# Properties predicted by machine learning (not calculations)

| Crystal | Space group | Case | Theory | Remark | Result |
|---|---|---|---|---|---|
| 63.9Lu2O3-36.1HfO2 glass (mol%) | - | - | ML-r2SCAN+rVV10 | a learned potential made the glass | Young's modulus of elasticity 127 GPa |
| tetragonal LaCeCd2As2O2 | P4mm, #99 | - | ML-r2SCAN | - | compression modulus 70 GPa |
| β-Al0.25In0.25Ga1.5O3/β-In0.5Ga1.5O3 on β-In0.5Ga1.5O3(−201) | - | - | an ML model of a dielectric-dependent hybrid + SOC | this method failed a lab check | band offset CBM(β-In0.5Ga1.5O3) − CBM(β-Al0.25In0.25Ga1.5O3) -0.14 eV |
| monoclinic Sc3InSe6 | P2, #3 | vacancy-mediated scandium self-diffusion, ion charge: 2, path: the easiest | ML-HSE06 on a learned potential's paths | - | E_mig 1.14 eV |
| triclinic MgTa4SiSb2W7O39 (100) surface | P-1, #2 | from the bulk band edges | ML-HSE06 | - | ionization energy 9.39 eV |
| junction between ZnCdSe (68.75% Zn) and InAlAs (6.25% In), (001) orientation, at the in-plane lattice constant of Zn0.75Cd0.25Se | - | - | ML-HSE06 + SOC | this method failed a lab check | band offset VBM(Zn0.6875Cd0.3125Se) − VBM(In0.0625Al0.9375As) -0.47 eV |
| Imma Zn2SnO4(001) [spinel (100)] on P42/mnm TiO2(100), fit 2 | - | - | ML-r2SCAN+rVV10 | this method failed a lab check | W_sep 1.10 J m⁻² |
| GaI in bilayer form | - | - | ML-r2SCAN+rVV10 | this method failed a lab check | work of separation W_sep 0.218 J m⁻² |